Compound & Symmetry & Method & Result \\
\hline
TiAl5InO11 & R32 & ML-HSE06 & optical permittivity ε_opt 3.64 \\
SrAl2Se4 & Cccm & ML-r²SCAN and r²SCAN+rVV10 & optical permittivity ε_opt 4.93 \\
Na4YPu3S8 & R-3m & ML-r²SCAN & optical permittivity ε_opt 5.49 \\
NaTl3Mo2O8 & P63mc & ML-r²SCAN & optical permittivity ε_opt 3.89 \\
Cs2TiTe3 & C2/m, No. 12 & ML-r²SCAN & high-frequency dielectric constant ε∞ (r2SCAN) 5.84 \\
Rb2PdBr6 & Fm-3m, No. 225 & ML-r²SCAN and r²SCAN+rVV10 & optical permittivity ε_opt 4.96 \\
BaSn4(AsO4)6 & P63/mmc, No. 194 & ML-HSE06 & optical permittivity ε_opt 2.84 \\
Al2Te3 & Imm2, No. 44 & ML-HSE06 & optical permittivity ε_opt 6.90 \\
CaPb2O5 & P-1, No. 2 & ML-HSE06 & optical permittivity ε_opt 4.74 \\
Sr2BN2Cl & Cm, No. 8 & ML-r²SCAN & optical permittivity ε_opt 3.32 \\
Ta8Sn4TeSe3O40 & Ibam, No. 72 & ML-r²SCAN & high-frequency dielectric constant ε∞ (r2SCAN) 4.23 \\
Ca4TiO5 & R-3, No. 148 & ML-HSE06, on the structure from r²SCAN+U & HSE06 electronic dielectric constant 4.13 \\